These notes report only estimates from a machine-learned model of what the named methods would give, not calculations or measurements. Some random noise has been added.

In the ML-predicted r2SCAN description of a single W interstitial where BaGe meets Si(111) (remark: an idealized interface), the dopant segregation energy (best interface site relative to the semiconductor interior, negative if the interface is preferred) is -0.6 eV.
With the ML-predicted r2SCAN functional, the segregation energy (energy change on moving the dopant from inside the semiconductor to its most stable interface site) for Mg at a site normally held by Si at the boundary between Si(110) and a film of Os (hcp) (remark: an idealized interface) works out to -3.3 eV.
Entry for one Pd atom in an interstitial position at the interface of SiGe(001) with an overlayer of amorphous Dy2O3 (remark: an idealized interface; a learned potential made the glass): ML-predicted r2SCAN interfacial dopant segregation energy = -1.04 eV.
For reference, the ML-predicted r2SCAN minimum segregation energy (interface minus semiconductor interior, at the most favourable site) for the Sb-on-Si substitution placed at the Nb (bcc)-on-Si(110) interface (remark: an idealized interface) is -0.8 eV.
Turning to one Ga atom in place of a host Si atom at the amorphous Al2Mg2O5/Si(001) interface (remark: an idealized interface; a learned potential made the glass), the ML-predicted r2SCAN segregation energy (minimum dopant energy over interface sites minus its energy within the semiconductor) amounts to -0.04 eV.
The segregation energy (final minus initial energy as the dopant leaves the semiconductor interior for the best interface site) obtained with ML-predicted r2SCAN for Zr on Si(111) with one N atom in place of a host Si atom at the interface (remark: an idealized interface) is -2.55 eV.
Next is Ni3Si on Ge(110) with a single Mo interstitial at the interface (remark: an idealized interface), where ML-predicted r2SCAN puts the segregation energy per dopant atom at -2.85 eV.
Note that the ML-predicted r2SCAN segregation energy (minimum dopant energy over interface sites minus its energy within the semiconductor) for a single C interstitial at the buried interface of TaC (rock salt)-covered SiGe(001) (remark: an idealized interface) is about -3.15 eV.
The energy of segregation (dopant at the optimal interface site minus dopant in the semiconductor) obtained with ML-predicted r2SCAN for substitutional Ge at the boundary between Si(111) and a film of ZrAs (remark: an idealized interface) is -0.2 eV.
Modelling the Sb_Ge substitutional defect sitting between the Sr (fcc) film and the Ge(111) surface (remark: an idealized interface) with ML-predicted r2SCAN, one finds that the energy of segregation (dopant at the optimal interface site minus dopant in the semiconductor) is about -1.1 eV.
Result for Zr at an interstitial site at the interface of Ge(001) with an overlayer of Au (remark: an idealized interface), ML-predicted r2SCAN level, segregation energy per dopant atom: -3.6 eV.
The ML-predicted r2SCAN data give the minimum segregation energy (interface minus semiconductor interior, at the most favourable site) for the Eu/Ge(001) interface with S at a site normally held by Ge (remark: an idealized interface) as -5.74 eV.
